Machine-learning estimates, not calculations

When a pair made of lithium incorporated on the hafnium sublattice and the copper interstitial (Li_Hf–Cu_i) in o-HfO2 (Pca21, No. 29) is calculated with ML-estimated HSE06 hybrid DFT, the complex binding energy (Li_Hf (q = -1) + Cu_i (q = +2) → (Li_Hf–Cu_i) (q = +1), positive means attraction) is 1.7 eV.